Output of a DFT surrogate (not first-principles results):

ML-r²SCAN with HSE06 band edges run on LaC₂/AlGaN₂(0001) interface (remark: this method failed a lab check) finished: φBn = 0.77 eV
ML-r²SCAN with HSE06 band edges run on Ag₃Sn/SiGe(110) interface (remark: this method failed a lab check) finished: φBn = 0.81 eV
ML-r²SCAN with HSE06 band edges run on CaSi/F-terminated diamond(100) interface (remark: this method failed a lab check) finished: φBn = 0.40 eV
ML-r²SCAN with HSE06 band edges run on TiRh₃/GaAs(100) interface (remark: this method failed a lab check) finished: φBn = 0.61 eV
ML-r²SCAN with HSE06 band edges run on Ta₂AlC/InAlP₂(110) interface (remark: this method failed a lab check) finished: φBn = 0.74 eV
ML-r²SCAN with HSE06 band edges run on CoGa/AlN(0001) interface (remark: this method failed a lab check) finished: φBn = 2.47 eV
ML-r²SCAN with HSE06 band edges run on Sr5Ge3 on O-terminated diamond(111) (remark: this method failed a lab check) finished: φBn = 3.90 eV
ML-r²SCAN with HSE06 band edges run on Pt₅Ga₃/Ga₂AsSb(001) interface (remark: this method failed a lab check) finished: φBn = 0.19 eV
ML-r²SCAN with HSE06 band edges run on Zr₂Ni/SiGe(100) interface (remark: this method failed a lab check) finished: φBn = 0.50 eV
ML-r²SCAN with HSE06 band edges run on YPd₃/Si(100) interface (remark: this method failed a lab check) finished: φBn = 0.50 eV
ML-r²SCAN with HSE06 band edges run on Rh₃Se₈/3C-SiC(100) interface (remark: this method failed a lab check) finished: φBn = 0.13 eV
ML-r²SCAN with HSE06 band edges run on Ni₄B₃/Ge(110) interface (remark: this method failed a lab check) finished: φBn = 0.50 eV
ML-r²SCAN with HSE06 band edges run on La₂Sb/InP(100) interface (remark: this method failed a lab check) finished: φBn = 0.01 eV
ML-r²SCAN with HSE06 band edges run on CoSi2 on 3C-SiC(001) (remark: this method failed a lab check) finished: φBn = 0.49 eV
ML-r²SCAN with HSE06 band edges run on Hf₂Si/H-terminated diamond(110) interface (remark: this method failed a lab check) finished: φBn = 4.84 eV
ML-r²SCAN with HSE06 band edges run on TiZn₃/c-BN(110) interface (remark: this method failed a lab check) finished: φBn = 3.02 eV
ML-r²SCAN with HSE06 band edges run on Hf₂Au/H-terminated diamond(110) interface (remark: this method failed a lab check) finished: φBn = 4.91 eV
ML-r²SCAN with HSE06 band edges run on NbPd₃/AlGaAs₂(001) interface (remark: this method failed a lab check) finished: φBn = 0.92 eV
ML-r²SCAN with HSE06 band edges run on ZrGa on O-terminated diamond(110) (remark: this method failed a lab check) finished: φBn = 3.39 eV
ML-r²SCAN with HSE06 band edges run on Zn on 4H-SiC(000-1) (remark: this method failed a lab check) finished: φBn = 2.69 eV
ML-r²SCAN with HSE06 band edges run on EuSi₂/N-terminated diamond(100) interface (remark: this method failed a lab check) finished: φBn = 3.12 eV
ML-r²SCAN with HSE06 band edges run on ScIr2 on Cd2SeTe(001) (remark: this method failed a lab check) finished: φBn = -0.10 eV
ML-r²SCAN with HSE06 band edges run on EuSi₂/Si(100) interface, with Cl segregation (remark: this method failed a lab check) finished: φBn = 0.61 eV
ML-r²SCAN with HSE06 band edges run on Hf/6H-SiC(0001̄) interface (remark: this method failed a lab check) finished: φBn = 0.49 eV